Machine-learning estimates, not calculations

Compound, Theory, Remark, Work of separation [J/m²]
C15 ZrW2 (110)/cubic CoGa (110) stack, estimated r2SCAN+rVV10, -, 4.13
cubic TiW (100) [bcc (100)]/rhombohedral AgInO2 (01-12) stack, estimated r2SCAN+rVV10, this method failed a lab check: work of separation, 3.56
hexagonal NbN (10-12)/tetragonal Pb2ZrTiO6 (110) [perovskite (100)] stack, estimated r2SCAN+rVV10, this method failed a lab check: work of separation, 3.25
hexagonal Cd (0001)/B20 PdGa (100) stack, estimated r2SCAN+rVV10, -, 1.65
F-43m ErAuSn(110) on P63/mmc WSe2(0001), estimated r2SCAN+rVV10, -, 0.8
La (001)/MoSi-terminated Mo3Si (001), estimated r2SCAN+rVV10, "this method has passed no lab check, and failed one on pairs that react", 2.93
tetragonal ZrAl3 (001)/monoclinic Ga2Se3 (010) stack, estimated r2SCAN+rVV10, this method failed a lab check: work of separation, 1.15
tetragonal TiAl3 (112)/tetragonal InBi (102) stack, estimated r2SCAN+rVV10, -, 1.16
P-6m2 ZrTe(10-10) on P-4m2 InGaSb2(100) [zincblende (110)], estimated r2SCAN+rVV10, this method failed a lab check: work of separation, 0.31
cubic TiRu (110)/β-Mo2N (001) stack, estimated r2SCAN+rVV10, -, 4.18
tetragonal Pd4Se (100)/orthorhombic KO (110) stack, estimated r2SCAN+rVV10, this method failed a lab check: work of separation, 1.11
Pb (111)/Sr-terminated SrSnO3 (010), estimated r2SCAN+rVV10, this method failed a lab check: a work of adhesion's change between two substrates, 0.65
K (110)/MgF2 (101), estimated r2SCAN+rVV10, this method failed a lab check: a work of adhesion's change between two substrates, 0.35
hexagonal WS2 (0001)/ε-GaSe (0001) stack, estimated r2SCAN+rVV10, -, 0.26
Fm-3m Yb(111) on Fm-3m NaI(100), estimated r2SCAN+rVV10, this method failed a lab check: work of separation, 0.33
monoclinic Ta6S (001)/cubic VH2 (111) stack, estimated r2SCAN+rVV10, -, 3.41
hexagonal Pd2Si (11-21)/C15 YPt2 (111) stack, estimated r2SCAN+rVV10, -, 3.25
Fd-3m Bi2Ir2O7(100) on Fm-3m ZrB12(100), estimated r2SCAN+rVV10, -, 2.68
bcc V (110)/hexagonal AuSn (10-10) stack, estimated r2SCAN+rVV10, -, 3
Fm-3m Pb(110) on P-6m2 WC(11-20), estimated r2SCAN+rVV10, -, 2.21
cubic ScPd3 (110)/rhombohedral NiS (11-20) stack, estimated r2SCAN+rVV10, -, 2.42
tetragonal TiH2 (101)/tetragonal CoSn2 (110) stack, estimated r2SCAN+rVV10, -, 1.49
cubic TaN (100)/double perovskite Ca3WO6 (010) stack, estimated r2SCAN+rVV10, this method failed a lab check: work of separation, 2.21
1T'-MoTe2 (001)/L10 MnPt (110) stack, estimated r2SCAN+rVV10, -, 1.3